Estimated by a model fitted to DFT

Q: What does surrogate r2SCAN+rVV10 give for Ce(111) in contact with C54-structured TiSi2(010) (remark: this method has passed no lab check, and failed one on pairs that react)?
A: The ideal work of separation (W_sep) is 2.94 J m⁻².

Task: estimate the surrogate r2SCAN+rVV10 result for Fm-3m LaS(100) on P42/mnm MgTa2O6(100) (remark: this method failed a lab check: work of separation).
Answer: separation work 1.09 J m⁻²

Q: What does surrogate r2SCAN+rVV10 give for the bcc Cs(100)/zinc-blende ZnTe(100) interface (remark: this method failed a lab check: work of separation)?
A: The separation work is 1.02 J m⁻².

Task: estimate the surrogate r2SCAN+rVV10 result for Im-3m Li(100) on P41212 Ti5Si4(001).
Answer: separation work 2 J m⁻²

Task: estimate the surrogate r2SCAN+rVV10 result for the hexagonal Ta4AlC3(0001)/rhombohedral Pt2Te3(0001) interface.
Answer: separation work 2.09 J m⁻²

Q: What does surrogate r2SCAN+rVV10 give for Ni(001) on BeAl2O4(101) (olivine structure) (remark: this method failed a lab check: a work of adhesion's change between two substrates)?
A: The ideal work of separation (W_sep) is 1.58 J m⁻².

Task: estimate the surrogate r2SCAN+rVV10 result for the rhombohedral B13C2(0001)/trigonal MgO2H2(0001) interface (remark: this method failed a lab check: work of separation).
Answer: separation work 0.4 J m⁻²

Task: estimate the surrogate r2SCAN+rVV10 result for the antifluorite Rh2P(111)/hexagonal Zr(0001) interface.
Answer: separation work 3.84 J m⁻²

Q: What does surrogate r2SCAN+rVV10 give for the tetragonal CoPt(100)/cubic YbHg(110) interface?
A: The separation work is 3.54 J m⁻².

Task: estimate the surrogate r2SCAN+rVV10 result for the cubic RuS2(100)/orthorhombic InGaN2(100) [wurtzite (11-20)] interface.
Answer: separation work 2.47 J m⁻²

Q: What does surrogate r2SCAN+rVV10 give for the c-BN(110)/hexagonal Sc2O2S(0001) interface?
A: The separation work is 0.8 J m⁻².

Task: estimate the surrogate r2SCAN+rVV10 result for CuZn(110) on Li-ended LiAlO2(101) (γ-LiAlO2 structure) (remark: this method failed a lab check: a work of adhesion's change between two substrates).
Answer: ideal work of separation (W_sep) 0.69 J m⁻²

Task: estimate the surrogate r2SCAN+rVV10 result for the cubic ZrRh3(100)/bcc W(110) interface.
Answer: separation work 5.57 J m⁻²

Task: estimate the surrogate r2SCAN+rVV10 result for the monoclinic Ir4Si5(001)/cubic Mo3Ge(111) interface.
Answer: separation work 4.46 J m⁻²

Task: estimate the surrogate r2SCAN+rVV10 result for CuPd(110) in contact with polar orthorhombic hafnia-structured HfO2(110) (remark: this method failed a lab check: a work of adhesion's change between two substrates).
Answer: ideal work of separation (W_sep) 1.62 J m⁻²

Q: What does surrogate r2SCAN+rVV10 give for Fm-3m LiI(110) on F-43m LiAlGe(110)?
A: The separation work is 0.68 J m⁻².

Task: estimate the surrogate r2SCAN+rVV10 result for the bcc Cr(110)/cubic LaS(100) interface.
Answer: separation work 1.81 J m⁻²

Q: What does surrogate r2SCAN+rVV10 give for CuPd(110) in contact with N-ended Ta2N(−12−11) (remark: this method has passed no lab check, and failed one on pairs that react)?
A: The ideal work of separation (W_sep) is 3.37 J m⁻².

Q: What does surrogate r2SCAN+rVV10 give for Y(0001) in contact with Li2SiO3(100) (remark: this method failed a lab check: a work of adhesion's change between two substrates)?
A: The ideal work of separation (W_sep) is 0.73 J m⁻².

Task: estimate the surrogate r2SCAN+rVV10 result for the CsCl-type YbIn(110)/monoclinic InGa3N4(010) [wurtzite (11-20)] interface (remark: this method failed a lab check: work of separation).
Answer: separation work 1.95 J m⁻²

Task: estimate the surrogate r2SCAN+rVV10 result for R-3m GeSb2Te4(0001) on P63mc ZnS(10-10) [4H polytype].
Answer: separation work 0.26 J m⁻²

Q: What does surrogate r2SCAN+rVV10 give for Im-3m Ra(100) on Pm-3m YPt3(100)?
A: The separation work is 2.84 J m⁻².

Q: What does surrogate r2SCAN+rVV10 give for the WC-type MoP(10-10)/hexagonal LaBr3(11-20) interface (remark: this method failed a lab check: work of separation)?
A: The separation work is 0.35 J m⁻².

Q: What does surrogate r2SCAN+rVV10 give for the orthorhombic InBr(010)/ferroelectric orthorhombic HfO2(100) interface?
A: The separation work is 0.36 J m⁻².

Q: What does surrogate r2SCAN+rVV10 give for Pnma Cr3C(001) on R-3m Sr2NBr(0001) (remark: this method failed a lab check: work of separation)?
A: The separation work is 0.65 J m⁻².

Task: estimate the surrogate r2SCAN+rVV10 result for the tetragonal Ti2N(111)/rhombohedral Ti2O3(11-20) interface.
Answer: separation work 2.74 J m⁻²

Q: What does surrogate r2SCAN+rVV10 give for Sb(0001) in contact with BeO(10−10) (remark: this method failed a lab check: a work of adhesion's change between two substrates)?
A: The ideal work of separation (W_sep) is 0.28 J m⁻².

Task: estimate the surrogate r2SCAN+rVV10 result for P-3m1 Sc2C(0001) on Pnma CaZrO3(010) (remark: this method failed a lab check: work of separation).
Answer: separation work 1.75 J m⁻²

Q: What does surrogate r2SCAN+rVV10 give for the orthorhombic BaCeO3(010)/orthorhombic CaBr2(010) interface?
A: The separation work is 0.61 J m⁻².

Q: What does surrogate r2SCAN+rVV10 give for C2/m TaTe2(20-1) on P4/mmm TiAl(001)?
A: The separation work is 2.12 J m⁻².

Q: What does surrogate r2SCAN+rVV10 give for the orthorhombic La3TaO7(100)/orthorhombic CaTiO3(010) interface?
A: The separation work is 1.58 J m⁻².

Q: What does surrogate r2SCAN+rVV10 give for the cubic LaPb3(110)/fcc Ag(110) interface?
A: The separation work is 1.55 J m⁻².